RhNi2Nb2Sc2Lu (P2/m) / ML-r2SCAN / incompressibility: 129 GPa
Hf–Si–Mg–O glass (15 at.% Hf, 12 at.% Si, 9.5 at.% Mg and 63.5 at.% O) / ML-r2SCAN+rVV10 (remark: a learned potential made the glass) / mass density (ρ): 5.75 g/cc
Ca6Cu5O15 (P21) / ML-HSE06 / high-frequency dielectric constant ε∞: 6.09
Si–Al–Ti–O glass (22.6 at.% Si, 11.6 at.% Al, 1.1 at.% Ti and 64.7 at.% O) / ML-r2SCAN (remark: a learned potential made the glass) / formation energy: -2.97 eV atom⁻¹
BeAlBO4 (Pc) / ML-HSE06 / predicted electronic band gap: 8.23 eV
W3Tl2Mn9US18O4 (R-3) / ML-HSE06, on the structure from r2SCAN+U / high-frequency dielectric constant ε∞: 6.63
orthorhombic antimony selenide (100)/face-centered cubic rhodium(100) interface / ML-r2SCAN+rVV10 (remark: this method failed a lab check) / work of separation (WoS): 2.70 J m⁻²
Pt3Na4GeSe8 (C2/m), Cl atom occupying a Se lattice site (Cl_Se) / ML-r2SCAN with HSE06 band edges (remark: further charges may be stable) / (0/+1) donor level above the valence band: 0.92 eV
Gd3CuS5 (P-1) / ML-r2SCAN+rVV10 / static εr: 17.9
CaAl2P2Te (R3m), (11-20) surface / ML-r2SCAN / surface energy σ: 0.58 J m⁻²
CoMgSi (001) surface (Cmme) / ML-RPBE / DFT-RPBE adsorption energy E_ads of O: -1.23 eV
zinc oxide (0001) covered by lanthanum monotelluride / ML-r2SCAN with HSE06 band edges (remark: this method failed a lab check) / n-type barrier height: -0.61 eV
amorphous Si45B29Nb26 oxynitride with 41% N / ML-r2SCAN (remark: a learned potential made the glass) / zero-frequency dielectric constant: 9.0
PtMgBa2 (R3m) / ML-HSE06+D3 / predicted electronic band gap: 0.00 eV
Mg3Cu4Te3Pb8O26 (P-1) / ML-r2SCAN+U / incompressibility: 93 GPa
glassy CoTiB (atomic ratio Co:Ti:B = 43:34:23) / ML-r2SCAN (remark: a learned potential made the glass) / formation energy: -0.26 eV atom⁻¹